We used a machine-learned model to estimate what the named method would give for every value below; these are not calculations or measurements. Some random noise has been added.

Result for AgMg(110) bonded to α-MoB-type MoB(112) with C at a coverage of 0.50 ML in between (remark: not checked against measurements), ML-r2SCAN level, film-substrate work of separation (including relaxation, with the impurity remaining on the surface where it is more stable): 1.89 J/m2.
In the case of a single Na interstitial and the Cu-on-Ge substitution on neighbouring sites in SiGe (F-43m), the binding energy (energy released when two neutral defects form a neutral pair) from ML-HSE06 is about 1.6 eV.
When a complex of Hf occupying one Ge site and In on the Si sublattice at nearest-neighbour separation in SiGe, ordered as zinc blende (the real alloy is random) (remark: all defects neutral) is treated with ML-HSE06, the pairwise binding energy is -0.4 eV.
Modelling As occupying one Ce site with a vacant Ce site as its nearest neighbour in fluorite CeO2 (remark: all defects neutral) with ML-HSE06, one finds that the defect-defect binding energy is 1.8 eV.
Applied to a defect pair in Si2N2O (Cmc21) with an empty N lattice site next to a single Zr interstitial (remark: all defects neutral), ML-HSE06 gives the pairwise binding energy as 3.4 eV.
In ML-HSE06, the binding energy (neutral pair relative to its separate neutral parts, positive if bound) associated with the Ni-on-Ge substitution paired with interstitial N at nearest-neighbour distance in SiGe (F-43m) is about 1.4 eV.
The ML-HSE06 data give the complex binding energy (sum of the two neutral formation energies minus that of the neutral pair) for the Ta-on-Ge substitution with an extra Zr atom between lattice sites as its nearest neighbour in germanium as about 1.3 eV.
Evaluating the incremental interstitial binding energy for a vacancy with two Ge on neighbouring lattice sites in Si (Fd-3m) after capturing a single Ta interstitial (remark: all defects neutral) with ML-HSE06 gives 2.9 eV.
The ML-r2SCAN functional places the interface segregation energy (lowest-energy interface site minus semiconductor bulk site) for PdCu3 (relaxed from COD 5910109) on Si(110) with interstitial Pd at the interface (remark: an idealized interface) at -1.7 eV.
ML-HSE06 predicts the binding energy for the N interstitial as a nearest neighbour of a single Cu atom replacing Si in SiGe (F-43m) (remark: all defects neutral) to be 1.1 eV.
Result for a substitutional Sr atom in the first coordination shell of Sc at a site normally held by Si in silicon, ML-HSE06 level, complex binding energy (sum of the two neutral formation energies minus that of the neutral pair): 2.8 eV.
Using ML-HSE06, we find that the defect-pair binding energy (all species neutral, positive for attraction) for the V_Ga defect with the H_Sb substitutional defect as its nearest neighbour in zinc-blende GaSb is about 1.9 eV.
For interstitial C paired with substitutional Mg at nearest-neighbour distance in Ge (Fd-3m), we find the ML-HSE06 pairing energy (isolated neutral defects minus neutral pair, positive if bound) to be 1.9 eV.
If ML-HSE06 is used for a vacancy on the W sublattice in the first coordination shell of a single Si atom replacing Se in monolayer WSe2, the resulting defect-pair binding energy (all species neutral, positive for attraction) is 1.70 eV.
Estimated dopant segregation energy (best interface site relative to the semiconductor interior, negative if the interface is preferred) for the Au (fcc)/Ge(110) interface with Mg at a site normally held by Ge (remark: an idealized interface) (ML-r2SCAN): about -2.5 eV.
We report the ML-HSE06 neutral complex binding energy for an interstitial W atom paired with the H_O substitutional defect at nearest-neighbour distance in zircon, ZrSiO4 as about 2.9 eV.
